Estimates for ideal, clean interfaces

Calculations on a film of monoclinic CuAl (10-1) on hexagonal Re (10-11) with surrogate r2SCAN+rVV10 yield an interfacial work of separation of 4.17 J m⁻². With surrogate r2SCAN+rVV10, we obtain for Pm-3m LiTl(110) on P-3m1 CaMg2Bi2(10-11) (remark: this method failed a lab check: work of separation) an interfacial work of separation of 0.66 J m⁻².